# Properties predicted by machine learning for known or invented materials (not simulated directly)

Sr3CrVO7 (space group I4mm) | ML-HSE06 | high-frequency dielectric constant: 4.84